# Output of a DFT surrogate for known or invented materials (not simulated directly)

We ran ML-r2SCAN+rVV10 on In28SiC22 [P-42m] and found that its elastic modulus is 153 GPa.